Formula; Space group; Method; Spin-splitting coefficient α_VB [eV Å]
CsLiHg3O4; Cm; ML-r²SCAN with spin–orbit coupling; 0.1441
Ga3Se4; #38; ML-r²SCAN with spin–orbit coupling; 0.1083